Surrogate-model predictions

compound & method & remark & interfacial work of separation [J/m2] \\
\hline
CoSn$_{2}$(110) [I4/mcm] grown on In$_{2}$Si$_{2}$O$_{7}$(010) [C2/m] & surrogate r2SCAN+rVV10 & this method failed a lab check: work of separation & 1.54 \\
Pm-3m ZrRu(110) on Pn-3m SiC2N4(110) & surrogate r2SCAN+rVV10 & this method failed a lab check: work of separation & 1.27 \\
Bi$_{2}$Se$_{3}$(0001) [R-3m] grown on CuSbS$_{2}$(001) [Pnma] & surrogate r2SCAN+rVV10 & - & 0.38 \\
YZn(111) [Pm-3m] grown on Co(100) [Fm-3m] & surrogate r2SCAN+rVV10 & - & 3.37 \\
P31c Si3N4(10-10) on Cmc21 Ag5SbS4(010) & surrogate r2SCAN+rVV10 & - & 1.12 \\
PtSn$_{2}$(111) [Fm-3m] grown on NbN(10-10) [P-6m2] & surrogate r2SCAN+rVV10 & - & 0.9 \\
Pnma YCuS2(001) on R-3m Sr2NBr(0001) & surrogate r2SCAN+rVV10 & - & 0.92 \\
F-43m TiCoSb(110) on R3m MoS2(0001) & surrogate r2SCAN+rVV10 & - & 0.78 \\